| Crystal | Space group | Method | Resistivity times mean free path [×10⁻¹⁶ Ω m²] |
|---|---|---|---|
| Ta2V3Ca | R-3m | ML-r²SCAN | 14.8 |
| Ba2Co16GeB16NCl | P4/mmm | ML-r²SCAN | 32.6 |
| Pd5CuAl6 | Cmmm | ML-r²SCAN | 10.3 |
| WMn<sub>4</sub>Cu<sub>27</sub> | C222<sub>1</sub> | ML-r²SCAN | 20.0 |